Read every value below as a machine-learned estimate of what the stated method would give, not as a calculation or measurement. Some random noise has been added.

The binding energy obtained with ML-estimated HSE06 for interstitial B and the Te-on-O substitution on neighbouring sites in Si2N2O (remark: all defects neutral) is 0.01 eV.
Within ML-estimated HSE06, the association energy (energy released on pairing, with all species neutral) for a defect pair in HfSiO4 (I41/amd) with one Bi atom in place of a host O atom next to a single Au interstitial comes to 1.96 eV.
The ML-estimated HSE06 value of the association energy (energy released on pairing, with all species neutral) for Hf on the Al sublattice in the first coordination shell of one Ni atom in place of a host Al atom in θ-Al2O3 is about 1.0 eV.
The ML-estimated HSE06 data give the pairing energy (isolated neutral defects minus neutral pair, positive if bound) for the first-neighbour pair formed by a single Sc interstitial and a single Fe interstitial in tetragonal SrTiO3 as 0.8 eV.
If you need the binding energy (drop in energy from two distant neutral defects to one neutral pair) for the 1NN complex of a single Se atom replacing O with one Hf atom in place of a host Si atom in ZrSiO4, ML-estimated HSE06 gives about 0.85 eV.
If ML-estimated HSE06 is used for a complex of a single S atom replacing O and interstitial Pt at nearest-neighbour separation in tetragonal SrTiO3, the resulting pair binding energy (neutral charge states, negative if unbound) is 0.6 eV.
Modelling a defect pair in 4H-SiC with the Bi-on-Si substitution next to Cr substituting for Si (remark: all defects neutral) with ML-estimated HSE06, one finds that the pair binding energy is 3.1 eV.
Method: ML-estimated HSE06; property: association energy (energy released on pairing, with all species neutral); structure: the defect formed when a vacancy on the O sublattice captures the O_i defect in BeO; value: about 10.6 eV.
ML-estimated HSE06 puts the defect-pair binding energy (all species neutral, positive for attraction) for Si on the La sublattice immediately neighbouring interstitial Zn in rhombohedral LaAlO3 at 5.8 eV.
If you need the pairing energy (isolated neutral defects minus neutral pair, positive if bound) for a single Sn atom replacing In in the first coordination shell of the S-on-P substitution in InP, ML-estimated HSE06 gives 0.12 eV.
For a complex of one Mo atom in place of a host Si atom and C at an interstitial site at nearest-neighbour separation in zircon, ZrSiO4, the pair binding energy (neutral charge states, negative if unbound) expected from ML-estimated HSE06 is 2.40 eV.
The binding energy (drop in energy from two distant neutral defects to one neutral pair) for interstitial Zn immediately neighbouring Au on the Al sublattice in θ-Al2O3, according to ML-estimated HSE06, is about 5.7 eV.
The predicted defect-pair binding energy (all species neutral, positive for attraction) for the Mn_i defect paired with Sb at a site normally held by S at nearest-neighbour distance in bulk 2H-MoS2, using ML-estimated HSE06, is 1.1 eV.
Here the defect-defect binding energy for N substituting for Se paired with P at a site normally held by Se at nearest-neighbour distance in monolayer MoSe2 (remark: all defects neutral) is given by ML-estimated HSE06 as 1.0 eV.
Property: binding energy (separated minus paired, all defects neutral); system: wurtzite ZnO with a single B interstitial sitting right next to one P atom in place of a host Zn atom; ML-estimated HSE06 value: 1.7 eV.
